Approximate values: calculated results with some random noise added.

For MoxW1−xSe2 (x = 0.5)/WSSe bilayer (remark: this method failed a lab check: barrier for holes), we find the approximate r²SCAN+rVV10 with HSE06 band edges VBO (WSSe − Mo0.5W0.5Se2) to be 0.2 eV.
At the approximate r²SCAN+rVV10 with HSE06 band edges level, the VBO (HfNBr − TeO2) for TeO2/HfNBr bilayer (remark: this method failed a lab check: barrier for holes) is about -0.71 eV.
For reference, the approximate r²SCAN+rVV10 with HSE06 band edges VBO (ZrNCl − LaOI) for LaOI/ZrNCl bilayer (remark: this method failed a lab check: barrier for holes) is about 0.25 eV.
When MoSe2/WSeTe bilayer (remark: this method failed a lab check: barrier for holes) is treated with approximate r²SCAN+rVV10 with HSE06 band edges, the VBO (WSeTe − MoSe2) is about 1.2 eV.
In the case of WSe2/antimonene bilayer (remark: this method failed a lab check: barrier for holes), the VBO (antimonene − WSe2) from approximate r²SCAN+rVV10 with HSE06 band edges is about -0.3 eV.
For antimonene/SnS2 bilayer (remark: unreliable, as it has next to no gap; this method failed a lab check: barrier for holes), we find the approximate r²SCAN+rVV10 with HSE06 band edges VBO (SnS2 − antimonene) to be -2.68 eV.
Our approximate r²SCAN+rVV10 with HSE06 band edges estimate of the VBO (SnS − WTe2) for WTe2 on SnS (remark: this method failed a lab check: barrier for holes) is about 0.0 eV.
Entry for Ca(OH)2/Bi2Te3 bilayer (remark: this method failed a lab check: barrier for holes): approximate r²SCAN+rVV10 with HSE06 band edges VBO (Bi2Te3 − Ca(OH)2) = 0.6 eV.
We report the approximate r²SCAN+rVV10 with HSE06 band edges VBO (MoSi2N4 − SrFI) for SrFI on MoSi2N4 (remark: this method failed a lab check: barrier for holes) as 1.46 eV.
The table lists the approximate r²SCAN+rVV10 with HSE06 band edges VBO (HfSSe − MoSSe) for MoSSe/HfSSe bilayer (remark: this method failed a lab check: barrier for holes) as about -0.4 eV.
In approximate r²SCAN+rVV10 with HSE06 band edges, the VBO (MoTe2 − HfNBr) associated with HfNBr on MoTe2 (remark: this method failed a lab check: barrier for holes) is about 2.18 eV.
The entry for PtSeTe/WSi2N4 bilayer (remark: this method failed a lab check: barrier for holes) records the approximate r²SCAN+rVV10 with HSE06 band edges VBO (WSi2N4 − PtSeTe) as -1.05 eV.
For the VBO (GeH − Bi2Te2S) for Bi2Te2S/GeH bilayer (remark: this method failed a lab check: barrier for holes), the approximate r²SCAN+rVV10 with HSE06 band edges value is 0.55 eV.
For the VBO (InSe − CF) of CF on InSe (remark: this method failed a lab check: barrier for holes), approximate r²SCAN+rVV10 with HSE06 band edges yields 2.69 eV.
Estimated VBO (HfS2 − PtSTe) for PtSTe/HfS2 bilayer (remark: unreliable, as it has next to no gap; this method failed a lab check: barrier for holes) (approximate r²SCAN+rVV10 with HSE06 band edges): about -2.29 eV.
For reference, the approximate r²SCAN+rVV10 with HSE06 band edges VBO (In2Se3-oct − Bi2Te3) for Bi2Te3 on In2Se3-oct (remark: this method failed a lab check: barrier for holes) is -1.23 eV.
